Machine-learning estimates, not calculations

P-62m Pd2Ge(10-10) on Fd-3m Si(100) was studied in estimated r²SCAN+rVV10 (remark: this method failed a lab check: work of separation), where its work of separation equals 2.52 J m-2.
ZnO(10-10)/Ca2Sn(100) was studied in estimated r²SCAN+rVV10, where its work of separation equals 1.85 J m-2.
Fd-3m LaPt2(111) on I41/amd ScVO4(101) was studied in estimated r²SCAN+rVV10 (remark: this method failed a lab check: work of separation), where its work of separation equals 1.9 J m-2.
Fd-3m LaMg2(110) on Pnnm OsSb2(110) was studied in estimated r²SCAN+rVV10 (remark: this method failed a lab check: work of separation), where its work of separation equals 2.47 J m-2.
TmAu(111)/BaSnO3(110) was studied in estimated r²SCAN+rVV10 (remark: this method failed a lab check: work of separation), where its work of separation equals 2.83 J m-2.
FeAs2(010)/La2Hf2O7(110) was studied in estimated r²SCAN+rVV10, where its work of separation equals 0.49 J m-2.
LaSe(100)/cubic CdSe(100) was studied in estimated r²SCAN+rVV10 (remark: this method failed a lab check: work of separation), where its work of separation equals 1.14 J m-2.
Pt2Si(112)/BeO(10-10) was studied in estimated r²SCAN+rVV10 (remark: this method failed a lab check: work of separation), where its work of separation equals 0.67 J m-2.
Within estimated r²SCAN+rVV10, Tm(10-10)/Ru(10-11) is found to have a work of separation of 4.38 J m-2.
Within estimated r²SCAN+rVV10, Au(110)/PdCu3(110) is found to have a work of separation of 2.95 J m-2.
Nb3Al2C(100)/TiSi(210) was studied in estimated r²SCAN+rVV10, where its work of separation equals 3.45 J m-2.
Within estimated r²SCAN+rVV10, the Zr(0001)–Ti-terminated Ti2AlC(0001) interface (remark: this method has passed no lab check, and failed one on pairs that react) is found to have a work of separation of 4 J m-2.
Within estimated r²SCAN+rVV10, P4/mmm CuAu(001) on I4/mcm W2B(101) is found to have a work of separation of 4.56 J m-2.
ScPd3(100)/ZrSe2(0001) was studied in estimated r²SCAN+rVV10 (remark: this method failed a lab check: work of separation), where its work of separation equals 1.55 J m-2.
ZrSiS(001)/Cs(100) was studied in estimated r²SCAN+rVV10, where its work of separation equals 0.78 J m-2.
PdCoO2(01-12)/BaSnF6(11-20) was studied in estimated r²SCAN+rVV10 (remark: this method failed a lab check: work of separation), where its work of separation equals 0.6 J m-2.